Output of a DFT surrogate for known or invented materials:

| Crystal | Space group | Case | Functional | Result |
|---|---|---|---|---|
| Li₃LaZn₄ | P4/mmm, No. 123 | - | ML-r²SCAN | colour CIELAB (L*) 85 |
| ZnCuSiAgTe₄ | I-42m, No. 121 | 300 K | ML-r2SCAN+rVV10 | frequency below which heat is carried (90%) 75 cm-1 |
| RhHNa | R-3m, No. 166 | - | ML-r2SCAN+rVV10 | widest phonon gap 677 cm-1 |
| C₄H₄N₄O₈ | P-1, No. 2 | - | ML-r2SCAN+rVV10 shifted to the HSE06 gap | refractive index at 589 nm 1.7 |